Estimates, from a fitted model

Table. ML-estimated mean atomic volume [Å³].
Sm<sub>3</sub>GeSe<sub>2</sub>N<sub>3</sub> 19.25
Li<sub>2</sub>TiAs<sub>2</sub>O<sub>8</sub> (P2<sub>1</sub>/c, #14) 11.98
Na<sub>3</sub>IO<sub>5</sub> 13.40
YCrHS₅ 18.35
DyCoGe<sub>2</sub> 17.43
TaNF<sub>2</sub> 14.17
ErOF 12.77
FeGe<sub>2</sub>O<sub>3</sub>F 14.17